Machine-learning estimates, not calculations

## diamond cubic Si (space group Fd-3m), Ge on Si's site next to P on Si's site
ML-estimated HSE06 results
complex binding energy for total charge +1: -0.01 eV

## α-Al2O3, first-neighbour pair formed by a single Mn interstitial and Si occupying one Al site
ML-HSE06 results
energy released by the reaction Si_Al(+1) + Mn_i(0) → Si_Al–Mn_i(+1): 0.41 eV

## 3C-SiC (space group F-43m), Sb at a site normally held by Si paired with an extra H atom between lattice sites at nearest-neighbour distance
ML-HSE06 results
binding energy at E_F = the conduction band's bottom: 0.64 eV

## monoclinic HfO2, P atom occupying an O site next to a Sc atom occupying a Hf site
ML-HSE06 results
binding energy for P_O(-1) + Sc_Hf(-1) → P_O–Sc_Hf(-2): -0.16 eV

## hexagonal GaN, nearest-neighbor pair of Cl in place of one N atom and a Ba atom occupying a Ga site
ML-HSE06 results
binding energy, neutral complex from neutral partners: 3.27 eV

## germanium, Re_Ge substitution next to a Na interstitial
ML-HSE06 results
Fermi-level-dependent binding energy at mid-gap: -0.01 eV